Rough figures, taken from calculations and perturbed at random

| Formula | Space group | System | Theory | Remark | Result |
|---|---|---|---|---|---|
| baddeleyite (zirconium oxide) | - | Nb dopant on a Zr site neighboring the H interstitial (Nb$_\text{Zr}$–H$_\text{i}$) | approximate HSE06 | - | complex binding energy (Nb$_\text{Zr}^{0}$ + H$_\text{i}^{+1}$ ⇌ (Nb$_\text{Zr}$–H$_\text{i}$)$^{+1}$, energy released on pairing) 0.04 eV |
| α-aluminium oxide | - | Mg dopant on an Al site neighboring a Ti dopant on an Al site (MgAl–TiAl) | approximate HSE06 | - | complex binding energy (Mg$_\text{Al}^{-1}$ + Ti$_\text{Al}^{0}$ ⇌ (Mg$_\text{Al}$–Ti$_\text{Al}$)$^{-1}$, energy released on pairing) -0.33 eV |
| ordered Hf$_{0.5}$Zr$_{0.5}$O$_{2}$ | #7 | Mg dopant on a Hf site neighboring a Ta dopant on a Hf site (MgHf–TaHf), atomically ordered alloy | approximate HSE06 | the host may rearrange around Mg_Hf(0) | complex binding energy (neutral pair from neutral constituents, energy released on pairing) 4.13 eV |
| hafnium dioxide | #29 | F dopant on an O site neighboring a Mg dopant on a Hf site (FO–MgHf) | approximate HSE06 | the host may rearrange around Mg_Hf(0) | complex binding energy (neutral pair from neutral constituents, energy released on pairing) 4.83 eV |
| β-Ga2O3 | C2/m | Be on Ga's site next to Sn on Ga's site | approximate HSE06 | - | complex binding energy (neutral pair from neutral constituents, energy released on pairing) 3.54 eV |
| 4H-SiC | P63mc | Cl on C's site next to interstitial O | approximate HSE06 | - | complex binding energy (Cl$_\text{C}^{0}$ + O$_\text{i}^{0}$ ⇌ (Cl$_\text{C}$–O$_\text{i}$)$^{0}$, energy released on pairing) 3.02 eV |
| zinc-blende GaAs | F-43m | S on As's site next to Sn on Ga's site | approximate HSE06 | - | complex binding energy (neutral pair from neutral constituents, energy released on pairing) 0.27 eV |
| low quartz (silicon dioxide) | - | S dopant on an O site neighboring the Cu interstitial (S$_\text{O}$–Cu$_\text{i}$) | approximate HSE06 | S_O–Cu_i(+2) is lower with its parts further apart | complex binding energy (S$_\text{O}^{+1}$ + Cu$_\text{i}^{+1}$ ⇌ (S$_\text{O}$–Cu$_\text{i}$)$^{+2}$, energy released on pairing) 0.58 eV |
| wurtzite gallium(III) nitride | - | Si dopant on a Ga site neighboring a N-site vacancy (SiGa–VN) | approximate HSE06 | - | complex binding energy (Si$_\text{Ga}^{+1}$ + V$_\text{N}^{-1}$ ⇌ (Si$_\text{Ga}$–V$_\text{N}$)$^{0}$, energy released on pairing) -0.34 eV |
| diamond cubic Si | Fd-3m | Ge on Si's site next to Te on Si's site | approximate HSE06 | - | complex binding energy (Ge$_\text{Si}^{0}$ + Te$_\text{Si}^{0}$ ⇌ (Ge$_\text{Si}$–Te$_\text{Si}$)$^{0}$, energy released on pairing) 0.38 eV |
| wurtzite aluminum nitride | - | Be dopant on an Al site neighboring a Ti dopant on an Al site (BeAl–TiAl) | approximate HSE06 | - | complex binding energy (Be$_\text{Al}^{-1}$ + Ti$_\text{Al}^{-1}$ ⇌ (Be$_\text{Al}$–Ti$_\text{Al}$)$^{-2}$, energy released on pairing) -0.49 eV |
| bixbyite indium sesquioxide | - | Hf dopant on an In site neighboring a N dopant on an O site (HfIn–NO) | approximate HSE06 | - | complex binding energy (Hf$_\text{In}^{+1}$ + N$_\text{O}^{-1}$ ⇌ (Hf$_\text{In}$–N$_\text{O}$)$^{0}$, energy released on pairing) 0.46 eV |
| alpha-quartz GeO2 | P3121 | vacancy of O next to a vacancy of O | approximate HSE06 | - | complex binding energy (neutral pair from neutral constituents, energy released on pairing) -0.2 eV |
| beta-Si3N4 | P63/m | P on Si's site next to Ti on Si's site | approximate HSE06 | - | complex binding energy (P$_\text{Si}^{+1}$ + Ti$_\text{Si}^{-1}$ ⇌ (P$_\text{Si}$–Ti$_\text{Si}$)$^{0}$, energy released on pairing) 1.15 eV |
| diamond-cubic germanium | #227 | N at a substitutional site neighboring the H interstitial (N$_\text{Ge}$–H$_\text{i}$) | approximate HSE06 | - | complex binding energy (N$_\text{Ge}^{-1}$ + H$_\text{i}^{+1}$ ⇌ (N$_\text{Ge}$–H$_\text{i}$)$^{0}$, energy released on pairing) 2.21 eV |
| hafnon (hafnium orthosilicate) | - | P dopant on a Si site neighboring a Hf-site vacancy (PSi–VHf) | approximate HSE06 | P_Si–v_Hf can rearrange into a lower defect | complex binding energy (P$_\text{Si}^{+1}$ + V$_\text{Hf}^{-2}$ ⇌ (P$_\text{Si}$–V$_\text{Hf}$)$^{-1}$, energy released on pairing) 1.12 eV |
| B4 zinc(II) oxide | - | Na dopant on a Zn site neighboring an O-site vacancy (NaZn–VO) | approximate HSE06 | a level of Na_Zn may be missing | complex binding energy (Na$_\text{Zn}^{-1}$ + V$_\text{O}^{+2}$ ⇌ (Na$_\text{Zn}$–V$_\text{O}$)$^{+1}$, energy released on pairing) 1.01 eV |
| 2H-molybdenum(IV) sulfide | - | N dopant on a S site neighboring a W dopant on a Mo site (NS–WMo) | approximate HSE06 | - | complex binding energy (N$_\text{S}^{-1}$ + W$_\text{Mo}^{0}$ ⇌ (N$_\text{S}$–W$_\text{Mo}$)$^{-1}$, energy released on pairing) 0.03 eV |